Estimated by a model fitted to DFT

[ML-HSE06 hybrid DFT] monoclinic HfO2, C–F complex (C_{Hf}–F_{i}): binding energy (positive if they attract) (C_Hf(+1) + F_i(0) → C_Hf–F_i(+1)) = 1.25 eV